Surrogate-model predictions

Within estimated r2SCAN+rVV10, a Sr₃V₂O₈(01-12) (R-3m)/ZnPtF₆(01-12) (R-3) stack is found to have an interfacial work of separation of 0.86 J/m2.

a Cu₂HgSiS₄(010) (Pmn2₁)/GaSe(0001) (P-6m2) stack was studied in estimated r2SCAN+rVV10, where its interfacial work of separation equals 0.28 J/m2.

a HfIr₃(111) (Pm-3m)/Cr₂O₃(0001) (R-3c) stack was studied in estimated r2SCAN+rVV10 (remark: this method failed a lab check: work of separation), where its interfacial work of separation equals 2.82 J/m2.

a ZnSe(110) (F-43m)/LaSF(001) (P4/nmm) stack was studied in estimated r2SCAN+rVV10, where its interfacial work of separation equals 0.28 J/m2.

a NbSe₃(10-1) (P2₁/m)/Rh₂P(111) (Fm-3m) stack was studied in estimated r2SCAN+rVV10, where its interfacial work of separation equals 0.97 J/m2.

a Ga(100) (Cmce)/YMg(100) (Pm-3m) stack was studied in estimated r2SCAN+rVV10, where its interfacial work of separation equals 2.7 J/m2.

a RuAl(100) (Pm-3m)/La(100) (Fm-3m) stack was studied in estimated r2SCAN+rVV10, where its interfacial work of separation equals 4.43 J/m2.

Pd(111) in contact with B-terminated CuAl2-type Ta₂B(001) was studied in estimated r2SCAN+rVV10 (remark: this method has passed no lab check, and failed one on pairs that react), where its interfacial work of separation equals 4.38 J/m2.

Cmcm HfGe2(001) on Fd-3m HfW2(100) was studied in estimated r2SCAN+rVV10, where its interfacial work of separation equals 3.73 J/m2.

Within estimated r2SCAN+rVV10, Pnnm CuSe2(010) on Fd-3m MgIn2S4(100) (remark: this method failed a lab check: work of separation) is found to have an interfacial work of separation of 0.25 J/m2.

Within estimated r2SCAN+rVV10, a Mo₃Si(100) (Pm-3n)/Ti₃AlC₂(0001) (P6₃/mmc) stack is found to have an interfacial work of separation of 4.32 J/m2.

Within estimated r2SCAN+rVV10, a Mo₂N(001) (I4₁/amd)/Ba₃Nb₂O₈(0001) (R-3m) stack (remark: this method failed a lab check: work of separation) is found to have an interfacial work of separation of 0.65 J/m2.

Within estimated r2SCAN+rVV10, W(110) in contact with B-terminated aluminium diboride-type YB₂(0001) (remark: this method has passed no lab check, and failed one on pairs that react) is found to have an interfacial work of separation of 6.55 J/m2.

Within estimated r2SCAN+rVV10, a MgMoN₂(10-12) (P6₃/mmc)/SnSe(111) (Cmcm) stack is found to have an interfacial work of separation of 1.13 J/m2.

Al(111) in contact with TaN(110) (rock salt type) was studied in estimated r2SCAN+rVV10 (remark: this method has passed no lab check, and failed one on pairs that react), where its interfacial work of separation equals 3.44 J/m2.

Within estimated r2SCAN+rVV10, a Nb₃Se₄(10-10) (P6₃/m)/LaBi(100) (Fm-3m) stack is found to have an interfacial work of separation of 1.12 J/m2.

P4/nmm ZrSiS(001) on Cmcm CsCuO(110) was studied in estimated r2SCAN+rVV10 (remark: this method failed a lab check: work of separation), where its interfacial work of separation equals 0.35 J/m2.

Within estimated r2SCAN+rVV10, a Zr₂InN(10-10) (P6₃/mmc)/NiS(02-21) (R3m) stack is found to have an interfacial work of separation of 2.28 J/m2.

a Ti₃O(0001) (P-31c)/Li₃P(10-10) (P6₃/mmc) stack was studied in estimated r2SCAN+rVV10 (remark: this method failed a lab check: work of separation), where its interfacial work of separation equals 1.66 J/m2.

Within estimated r2SCAN+rVV10, a TiSe(10-10) (P6₃/mmc)/LiB₃O₅(100) (Pna2₁) stack (remark: this method failed a lab check: work of separation) is found to have an interfacial work of separation of 0.56 J/m2.

a Cu(100) (Fm-3m)/ZrRu(100) (Pm-3m) stack was studied in estimated r2SCAN+rVV10, where its interfacial work of separation equals 3.5 J/m2.

a Ti₃Al(10-10) (P6₃/mmc)/Ru₂B₃(10-12) (P6₃/mmc) stack was studied in estimated r2SCAN+rVV10, where its interfacial work of separation equals 6.27 J/m2.

Within estimated r2SCAN+rVV10, an YP(100) (Fm-3m)/MoC(11-20) (P-6m2) stack is found to have an interfacial work of separation of 2.08 J/m2.

Fm-3m Rb2O(111) on P-3m1 MgI2(0001) was studied in estimated r2SCAN+rVV10, where its interfacial work of separation equals 0.22 J/m2.

Within estimated r2SCAN+rVV10, a FeAl₆(111) (Cmcm)/FeNi(001) (P4/mmm) stack is found to have an interfacial work of separation of 3.56 J/m2.

a Rh(100) (Fm-3m)/Ta₂C(0001) (P-3m1) stack was studied in estimated r2SCAN+rVV10, where its interfacial work of separation equals 6.81 J/m2.

Within estimated r2SCAN+rVV10, a Bi₂Ru₂O₇(100) (Fd-3m)/Cs(110) (Im-3m) stack is found to have an interfacial work of separation of 1.76 J/m2.

a HfW₂(100) (Fd-3m)/ZnTiO₃(10-14) (R-3) stack was studied in estimated r2SCAN+rVV10 (remark: this method failed a lab check: work of separation), where its interfacial work of separation equals 2.84 J/m2.

Within estimated r2SCAN+rVV10, a NbP(101) (I4₁md)/AuSn(0001) (P6₃/mmc) stack is found to have an interfacial work of separation of 2.31 J/m2.

a NiAl(111) (Pm-3m)/C(0001) (P6₃/mmc) stack was studied in estimated r2SCAN+rVV10, where its interfacial work of separation equals 0.68 J/m2.

a Ba₂Nb₅O₉(001) (P4/mmm)/ZrPtGe(101) (Pnma) stack was studied in estimated r2SCAN+rVV10, where its interfacial work of separation equals 1.49 J/m2.

R-3m Bi3Se4(0001) on Pm-3m Ba3SnO(100) was studied in estimated r2SCAN+rVV10, where its interfacial work of separation equals 1.88 J/m2.